# Approximate values from a learned model for materials that may not exist (not simulated directly)

Task: estimate the ML-r2SCAN+rVV10 result for MoSbO5 (Cc).
Answer: FM stabilisation energy against the most favourable competing order -4 meV per magnetic atom